Estimated by a model fitted to DFT

Calculations on Cl migration by the vacancy mechanism in GaAs (F-43m) (zinc-blende, on As's site, paired with a vacancy of As, charge +3) with ML-predicted r²SCAN yield a migration barrier of 2.31 eV.
With ML-estimated r²SCAN, we obtain for C migration by the vacancy mechanism in W (Im-3m) (bcc, on W's site, paired with a vacancy of W) a migration barrier of 1.88 eV.
With ML-estimated HSE, we obtain for migration of the silver interstitial in β-Ga2O3 (q = +2) a migration barrier of 0.33 eV.
Calculations on migration of the chromium interstitial in ordered ferroelectric Hf0.5Zr0.5O2 (q = +2) with ML-r²SCAN yield a migration barrier of 2.38 eV.
Calculations on migration of the beryllium interstitial in wurtzite AlN (q = 0) with surrogate r²SCAN yield a migration barrier of 1.42 eV.
With ML-r²SCAN, we obtain for Mn migration by the interstitial mechanism in C (Fd-3m) (diamond-cubic, charge +2) a migration barrier of 2.04 eV.
With ML-HSE, we obtain for migration of the tin interstitial in ordered zinc-blende In0.5Ga0.5As (q = +4) a migration barrier of 1.47 eV.
With ML-estimated r²SCAN, we obtain for Sb migration by the interstitial mechanism in ZnSe (F-43m) (zinc-blende, charge +1) a migration barrier of 0.73 eV.
Calculations on the zinc–vacancy pair moving on the silicon sublattice in diamond-cubic Si (q = -4) with estimated r²SCAN yield a migration barrier of 1.69 eV.
With estimated r²SCAN, we obtain for migration of the antimony interstitial in wurtzite BeO (q = +1) a migration barrier of 1.16 eV.
With surrogate r²SCAN, we obtain for migration of the platinum interstitial in rutile TiO2 (q = 0) a migration barrier of 1.11 eV.
Calculations on S migration by the interstitial mechanism in InP (F-43m) (zinc-blende, charge +1) with ML-r²SCAN yield a migration barrier of 1.13 eV.
Calculations on the phosphorus–vacancy pair moving on the oxygen sublattice in bixbyite Y2O3 (q = +1) with ML-estimated r²SCAN yield a migration barrier of 2.06 eV.
Calculations on the barium–vacancy pair moving on the carbon sublattice in 4H-SiC (q = +2) with ML-predicted r²SCAN yield a migration barrier of 5.26 eV.
Calculations on migration of the antimony interstitial in garnet Y3Al5O12 (q = +5) with ML-predicted r²SCAN yield a migration barrier of 2.02 eV.
Calculations on the rhenium–vacancy pair moving on the germanium sublattice in diamond-cubic Ge (q = -1) with ML-estimated r²SCAN yield a migration barrier of 1.83 eV.
With ML-predicted HSE, we obtain for migration of the vanadium interstitial in rhombohedral LiTaO3 (q = 0) a migration barrier of 1.48 eV.
With ML-HSE, we obtain for Zr migration by the interstitial mechanism in ZnS (F-43m) (zinc-blende, charge +1) a migration barrier of 1.32 eV.
With ML-r²SCAN, we obtain for the nickel–vacancy pair moving on the zinc sublattice in wurtzite ZnO (q = -1) a migration barrier of 1.05 eV.
With estimated r²SCAN, we obtain for migration of the nitrogen interstitial in rhombohedral LaAlO3 (q = +3) a migration barrier of 0.95 eV.
With ML-estimated r²SCAN, we obtain for migration of the vanadium interstitial in zinc-blende AlAs (q = +1) a migration barrier of 1.11 eV.
Calculations on Au migration by the interstitial mechanism in BN (F-43m) (zinc-blende, charge -1) with ML-predicted r²SCAN yield a migration barrier of 3.02 eV.
Calculations on Mn migration by the vacancy mechanism in Ti (P63/mmc) (hcp, on Ti's site, paired with a vacancy of Ti) with ML-predicted r²SCAN yield a migration barrier of 0.73 eV.
Calculations on the lanthanum–vacancy pair moving on the nickel sublattice in fcc Ni with ML-predicted r²SCAN yield a migration barrier of 1.7 eV.
Calculations on the manganese–vacancy pair moving on the boron sublattice in zinc-blende BAs (q = 0) with surrogate HSE yield a migration barrier of 3.69 eV.
With ML-predicted HSE, we obtain for the carbon–vacancy pair moving on the nitrogen sublattice in β-Si3N4 (q = +2) a migration barrier of 4.18 eV.
Calculations on migration of the tantalum interstitial in orthorhombic YF3 (q = +5) with estimated r²SCAN yield a migration barrier of 2.64 eV.
With ML-r²SCAN, we obtain for migration of the magnesium interstitial in orthorhombic Si2N2O (q = 0) a migration barrier of 0.68 eV.
With ML-estimated r²SCAN, we obtain for migration of the yttrium interstitial in bixbyite Sc2O3 (q = +3) a migration barrier of 2.15 eV.
Calculations on migration of the niobium interstitial in bixbyite In2O3 (q = +1) with surrogate r²SCAN yield a migration barrier of 1.73 eV.
Calculations on Na migration by the interstitial mechanism in YOF (R-3m) (rhombohedral, charge +1) with ML-estimated r²SCAN yield a migration barrier of 1.95 eV.
Calculations on Be migration by the vacancy mechanism in TiSi2 (Fddd) (C54, on Ti's site, paired with a vacancy of Ti) with ML-r²SCAN yield a migration barrier of 3.19 eV.